Surrogate-model predictions for real and hypothetical materials (not first-principles results)

When hexagonal Mg₇Y [P6̄m2] is calculated with ML-r2SCAN, the resistivity times mean free path along worst axis is 17.2 ×10⁻¹⁶ Ω m².

When tetragonal Cr₁₂FeSi₂₆ [I4/m] is calculated with ML-r2SCAN, the resistivity times mean free path along worst axis is 120 ×10⁻¹⁶ Ω m².

When orthorhombic La₁₇Tl₆Y [Immm] is calculated with ML-r2SCAN, the resistivity times mean free path along worst axis is 39.2 ×10⁻¹⁶ Ω m².

We ran ML-r2SCAN on Hf10Ge3Sb3 [P-62m] and found that its resistivity times mean free path along worst axis is 32.5 ×10⁻¹⁶ Ω m².

We ran ML-r2SCAN on Ti2Fe3Al [R-3m] and found that its resistivity times mean free path along worst axis is 18.2 ×10⁻¹⁶ Ω m².

We ran ML-r2SCAN on orthorhombic MnNbS₂ [Pnma] and found that its resistivity times mean free path along worst axis is 183 ×10⁻¹⁶ Ω m².

When La8PtGa2 [C2/m] is calculated with ML-r2SCAN+rVV10, the resistivity times mean free path along worst axis is 34.6 ×10⁻¹⁶ Ω m².

We ran ML-r2SCAN on hexagonal TeY₈ [P6̄2m] and found that its resistivity times mean free path along worst axis is 66 ×10⁻¹⁶ Ω m².